Estimates for ideal, clean interfaces

1. HfSi(210)/Ta2Te3(20-1) junction: ML-r²SCAN+rVV10 work of separation 0.73 J/m²
2. Cu3Au(110)/Dy2O3(110) junction: ML-r²SCAN+rVV10 (remark: this method failed a lab check: work of separation) work of separation 1.62 J/m²
3. Au(100)/InSbS3(001) junction: ML-r²SCAN+rVV10 (remark: this method failed a lab check: work of separation) work of separation 0.66 J/m²
4. Ru(10-10)/Ta2B(001) junction: ML-r²SCAN+rVV10 work of separation 6 J/m²
5. Fm-3m TaN(100) on Fm-3m Co2MnGe(100): ML-r²SCAN+rVV10 work of separation 3.43 J/m²
6. Fm-3m ScSb(100) on I-4 Zr3Te(110): ML-r²SCAN+rVV10 work of separation 2.22 J/m²
7. Co2FeAl(110)/Pb2ZrTiO6(110) [perovskite (100)] junction: ML-r²SCAN+rVV10 (remark: this method failed a lab check: work of separation) work of separation 1.31 J/m²
8. Zr(0001) on Ta2C(0001) (anti-CdI2 structure): ML-r²SCAN+rVV10 (remark: this method has passed no lab check, and failed one on pairs that react) work of separation 4.59 J/m²